Heusler Co2FeGa(111)/cubic Ge(111) junction by ML-r²SCAN+rVV10 (remark: this method failed a lab check) => ideal work of separation (W_sep) 3.36 J/m2
P63/mmc NiAs(10-10) on I-42m Cu2ZnGeS4(001) by ML-r²SCAN+rVV10 (remark: this method failed a lab check) => ideal work of separation (W_sep) 0.60 J/m2
cubic YPt3(100)/tetragonal LaOBr(001) junction, coincidence cell 2 by ML-r²SCAN+rVV10 (remark: this method failed a lab check) => ideal work of separation (W_sep) 0.66 J/m2
Pnma PbCl2(001) on P213 OsSi(110) by ML-r²SCAN+rVV10 (remark: this method failed a lab check) => ideal work of separation (W_sep) 0.76 J/m2
orthorhombic LiC(101)/perovskite YScO3(001) junction by ML-r²SCAN+rVV10 (remark: this method failed a lab check) => ideal work of separation (W_sep) 1.13 J/m2
tetragonal Sr2ZnN2(001)/cubic TbHg(100) junction by ML-r²SCAN+rVV10 (remark: this method failed a lab check) => ideal work of separation (W_sep) 1.90 J/m2
fcc Ni(111)/trigonal CaMg2Bi2(0001) junction by ML-r²SCAN+rVV10 (remark: this method failed a lab check) => ideal work of separation (W_sep) 1.83 J/m2
cubic SrHg(110)/tetragonal InPS4(100) junction by ML-r²SCAN+rVV10 (remark: this method failed a lab check) => ideal work of separation (W_sep) 1.43 J/m2
SnSe(010) [Cmcm]/D0a TaNi3(010) junction by ML-r²SCAN+rVV10 (remark: this method failed a lab check) => ideal work of separation (W_sep) 2.61 J/m2
apatite Ca5P3O12F(0001)/hexagonal MoTe2(0001) junction by ML-r²SCAN+rVV10 (remark: this method failed a lab check) => ideal work of separation (W_sep) 0.30 J/m2
hexagonal Tm(0001)/wurtz-stannite Cu2ZnSiS4(010) junction by ML-r²SCAN+rVV10 (remark: this method failed a lab check) => ideal work of separation (W_sep) 2.26 J/m2
hexagonal MoS2(0001)/tetragonal Ba2ZnN2(001) junction by ML-r²SCAN+rVV10 (remark: this method failed a lab check) => ideal work of separation (W_sep) 0.69 J/m2
fcc Cu(100)/α-Pt2Si(112) junction, coincidence cell 3 by ML-r²SCAN+rVV10 (remark: this method failed a lab check) => ideal work of separation (W_sep) 3.20 J/m2
cubic ScAl3(111)/fcc Cu(110) junction, coincidence cell 4 by ML-r²SCAN+rVV10 (remark: this method failed a lab check) => ideal work of separation (W_sep) 3.01 J/m2
cubic NaBr(100)/cubic SrTiO3(110) junction by ML-r²SCAN+rVV10 (remark: this method failed a lab check) => ideal work of separation (W_sep) 0.46 J/m2
PbFCl-type BaHCl(001)/orthorhombic BaCu2Se2(100) junction by ML-r²SCAN+rVV10 (remark: this method failed a lab check) => ideal work of separation (W_sep) 0.57 J/m2